Neural-network predictions for materials that may not exist (not simulated directly)

Formula & Functional & Remark & Work of interfacial separation [J m-2] \\
\hline
cubic Ir(100)/cubic Ar(111) junction & ML-r²SCAN+rVV10 & this method failed a lab check & 0.20 \\
P213 PtAl(111) on P63mc CdSe(10-10) & ML-r²SCAN+rVV10 & this method failed a lab check & 1.46 \\
tetragonal Cu2ZnGeS4(001)/cubic LiZn(111) junction & ML-r²SCAN+rVV10 & this method failed a lab check & 1.44 \\
hexagonal Zr(0001)/monoclinic Ga2Se3(010) junction & ML-r²SCAN+rVV10 & this method failed a lab check & 2.48 \\
hexagonal WB2(0001)/cubic GaAs(111)A junction, coincidence cell 3 & ML-r²SCAN+rVV10 & this method failed a lab check & 3.01 \\
cubic BP(111)B/monoclinic Y2MoO6(110) junction & ML-r²SCAN+rVV10 & this method failed a lab check & 1.64 \\
Fm-3m LiF(100) on R-3c TeO3(10-11) & ML-r²SCAN+rVV10 & this method failed a lab check & 0.67 \\
orthorhombic TaNi3(001)/trigonal SnS2(0001) junction & ML-r²SCAN+rVV10 & this method failed a lab check & 2.37 \\
Fm-3m ZrB12(111) on Pmc21 AlGaN2(010) [wurtzite (10-10)] & ML-r²SCAN+rVV10 & this method failed a lab check & 3.18 \\
trigonal Ni2In3(01-11)/hexagonal Re(10-10) junction & ML-r²SCAN+rVV10 & this method failed a lab check & 3.37 \\
I4/m XeIF7(112) on Pmn21 Cu2ZnSiS4(010) & ML-r²SCAN+rVV10 & this method failed a lab check & 0.35 \\
tetragonal MnF2(110)/cubic BaSnO3(110) junction & ML-r²SCAN+rVV10 & this method failed a lab check & 1.83 \\
cubic SrHg(110)/tetragonal FePd(101) junction & ML-r²SCAN+rVV10 & this method failed a lab check & 2.16 \\
trigonal CaMg2As2(0001)/rhombohedral YOF(0001) junction, coincidence cell 3 & ML-r²SCAN+rVV10 & this method failed a lab check & 0.47 \\
cubic NaH(100)/trigonal Mg4Nb2O9(0001) junction & ML-r²SCAN+rVV10 & this method failed a lab check & 0.95 \\
orthorhombic InGaN2(110) [wurtzite (10-10)]/monoclinic ZrO2(11-1) junction & ML-r²SCAN+rVV10 & this method failed a lab check & 1.65 \\
Ccce AuSn4(110) on Cmcm CaSO4(100) & ML-r²SCAN+rVV10 & this method failed a lab check & 0.26 \\
cubic CaTe(100)/monoclinic La2Si2O7(001) junction & ML-r²SCAN+rVV10 & this method failed a lab check & 0.80 \\
rhombohedral Al4C3(0001)/cubic BN(110) junction & ML-r²SCAN+rVV10 & this method failed a lab check & 0.65 \\
monoclinic Nb2Se(001)/orthorhombic Rb2S3(100) junction & ML-r²SCAN+rVV10 & this method failed a lab check & 0.75 \\
orthorhombic ZrSi2(010)/tetragonal AlInAs2(001) [zincblende (100)] junction & ML-r²SCAN+rVV10 & this method failed a lab check & 1.81 \\
P-4m2 Si3Ge(210) [diamond structure (310)] on Pm-3m LaAlO3(110) & ML-r²SCAN+rVV10 & this method failed a lab check & 1.72 \\
hexagonal WN(0001)/tetragonal AlGaAs2(100) [zincblende (110)] junction & ML-r²SCAN+rVV10 & this method failed a lab check & 3.28 \\
tetragonal W5Si3(100)/rhombohedral CaPdF6(01-12) junction & ML-r²SCAN+rVV10 & this method failed a lab check & 3.60 \\